Na2AlIO6 (No. 146) was studied in ML-HSE, where its estimated Eg equals 4.65 eV. Within ML-r²SCAN, the (110) face of MnIr (No. 123) is found to have a WF of 4.63 eV. Within ML-r²SCAN, Sr2Ge3Nb4O18 (No. 14) is found to have an effective mass (holes) of 10.6 m_0. KScCuBr6 (No. 5) was studied in ML-r2SCAN+rVV10, where its effective mass (holes) equals 7.1 m_0.